Formula & Space group & Functional & Predicted E$_{gap}$ [eV] \\
\hline
BeAl$_3$SnN$_5$ & I$\bar{4}$ & ML-HSE06 & 3.91 \\
CaMn$_4$Au$_6$F$_{30}$ & P$\bar{1}$ & ML-HSE06 & 1.96 \\
Na$_6$Ce$_2$ZrN$_6$ & R$\bar{3}$c & ML-HSE06 & 2.29 \\
C$_4$H$_8$GeO$_8$ & P2$_1$/c & ML-HSE06 & 6.68 \\
Pd$_2$GaO$_6$ & P$\bar{1}$ & ML-HSE06 & 1.59 \\
Tl$_4$TiO$_4$ & P4$_2$/n & ML-HSE06 & 2.46 \\
CsInPb$_2$AuBr$_9$ & P$\bar{1}$ & ML-HSE06 & 2.75 \\
Sc$_2$SnSe & I4$_1$/amd & ML-HSEsol & 0.00 \\
CaFeSrO$_6$ & P$\bar{3}$1c & ML-HSE06 & 1.87 \\
ordered MgTe$_{0.125}$S$_{0.875}$ & Cmcm & ML-HSE06 & 3.21 \\
Mg$_2$Ba$_2$O$_7$ & C2/m & ML-HSE06 & 4.59 \\
SrFe4O7 & C2/c & ML-HSE06 & 4.00 \\
Ag$_7$BiF$_{12}$ & R$\bar{3}$ & ML-HSE06 & 0.00 \\
C$_2$As$_2$S$_7$ & Pc & ML-HSE06 & 2.89 \\
CsTl$_2$TaS$_4$ & I$\bar{4}$2m & ML-HSE06 with spin-orbit coupling & 3.06 \\
Ba6Sb2AsI3 & C2/m & ML-HSE06 & 1.56 \\
AgAl$_3$As$_2$Te$_2$ & C2 & ML-HSE06 with spin-orbit coupling & 1.70 \\
ordered BeBr$_{1.5}$Cl$_{0.5}$ & Cm & ML-HSE06 & 6.70 \\
Rh2ZnSn2 & P4/mbm & ML-HSE06 & 0.00 \\
Ba$_2$SrCa$_2$Ge$_2$N$_6$ & C2/c & ML-HSE06 & 2.81 \\
ZnAu$_3$S$_2$ & R$\bar{3}$m & ML-HSE06 & 1.86 \\
V$_3$GeC$_2$Se$_4$ & P6/mmm & ML-HSE06 & 0.00 \\
La$_6$As$_2$TeO$_3$ & C2/m & ML-HSE06 & 0.00 \\
NaIn$_2$B$_2$AsSe$_4$ & P$\bar{1}$ & ML-HSE06 & 1.91 \\
Fr$_6$Cs$_3$Sc$_3$TlI$_3$Br$_{18}$ & C2/c & ML-HSE06 & 2.37 \\
K$_2$MnSnBr$_6$ & P1 & ML-HSE06 & 3.35 \\
ZrIrCu2 & I4/mmm & ML-HSE06 & 0.00 \\
La8Y4Sc3IrS24 & P21/c & an ML model of an optimally tuned hybrid with spin-orbit coupling & 2.54 \\
SrBe(CO$_3$)$_2$ & R$\bar{3}$c & ML-GW (G0W0@r2SCAN) & 8.74 \\
Rb3Mn2MoF15 & C2/c & ML-HSE06 & 3.03 \\
InAlTeS$_2$ & Cc & ML-HSE06 & 2.47 \\
Cs$_2$LiAlO$_3$ & C2 & ML-HSE06 & 5.02 \\